These calculated values have been blurred a little, so none is exact

approximate HSE06 predicts that a nearest-neighbor Sc_Hf–Ta_Hf pair in baddeleyite-type HfO2 has an E(1-/0) - E_VBM of 4.43 eV.
approximate HSE06 gives the V_N defect in wurtzite AlN (remark: at or just beyond a band edge in HSE06) an E(3-/2-) - E_VBM of 5.91 eV.
approximate HSE06 predicts that a nearest-neighbor V_Ga–H_i pair in ZB GaAs (remark: v_Ga–H_i can rearrange into a lower defect) has an E(1-/0) - E_VBM of 0.35 eV.
approximate HSE06 predicts that P on Si's site next to interstitial O in alpha-quartz SiO2 [P3221] has an E(0/1+) - E_VBM of 3.15 eV.